Machine-learning estimates, not calculations

Crystal	Functional	Remark	Ideal work of separation (W_sep) [J/m2]
FePt(001) on top of PbTi3O7(100)	estimated r2SCAN+rVV10	this method failed a lab check: work of separation	1.1
CuAu(001) on top of V3B2(201)	estimated r2SCAN+rVV10	-	4.1
Ir(111) on top of RuSi(100)	estimated r2SCAN+rVV10	this method failed a lab check: work of separation	4.5
Cd(0001) on top of c-BN(110)	estimated r2SCAN+rVV10	this method failed a lab check: work of separation	0.5
Zr3O(0001) on top of NbAs2(001)	estimated r2SCAN+rVV10	-	3.7
P-6m2 MoC(10-10) on Pnma LaBO3(011)	estimated r2SCAN+rVV10	this method failed a lab check: work of separation	0.6
P63/mmc Zn(0001) on P63/mcm Zr5Si3(0001)	estimated r2SCAN+rVV10	-	2.8
F-43m AlP(110) on I41/a SrMoO4(112)	estimated r2SCAN+rVV10	-	0.7
Zr5Ge3(10-10) on top of NbP(001)	estimated r2SCAN+rVV10	-	4.2
TiSi2(021) [Cmcm] on top of VTc(111)	estimated r2SCAN+rVV10	-	4.6
Nb3B4(101) on top of CoSi2(111)	estimated r2SCAN+rVV10	-	3.7
ZrC(100) on top of BiOF(001)	estimated r2SCAN+rVV10	this method failed a lab check: work of separation	0.9